ML estimates (not simulated directly):

With ML-DFT (r2SCAN), we obtain for Li3BrCl2 (Fdd2) a formation energy of -1.93 eV per atom.
Calculations on copper silver palladium selenide (Cu14Ag7PdSe30) (I4_1/amd) with ML-r2SCAN+rVV10 yield a formation energy of -0.12 eV per atom.